Machine-learning estimates, not calculations

| Formula | Method | Remark | W_sep [J/m2] |
|---|---|---|---|
| B20 PdGa (111)/cubic ZnS (111)B | ML-predicted r2SCAN+rVV10 | this method failed a lab check: work of separation | 1.6 |
| orthorhombic W2C (010)/AlB2-type YSi2 (10-11) | ML-predicted r2SCAN+rVV10 | - | 3.6 |
| hexagonal VB2 (10-12)/fcc Ag (110) | ML-predicted r2SCAN+rVV10 | - | 2.6 |
| B27-TiB (001)/rock-salt NiO (100) | ML-predicted r2SCAN+rVV10 | this method failed a lab check: work of separation | 2.8 |
| hexagonal K3Bi (0001)/rhombohedral MnTiO3 (0001) | ML-predicted r2SCAN+rVV10 | - | 1 |
| I4/mcm Fe2B(101) on P-3m1 NiTe2(0001) | ML-predicted r2SCAN+rVV10 | - | 1.8 |
| rhombohedral InF3 (01-12)/rhombohedral CaPdF6 (01-12) | ML-predicted r2SCAN+rVV10 | - | 1.2 |
| P63/mmc ZrNi3(10-10) on R-3 TiNb3O6(10-11) | ML-predicted r2SCAN+rVV10 | this method failed a lab check: work of separation | 1.7 |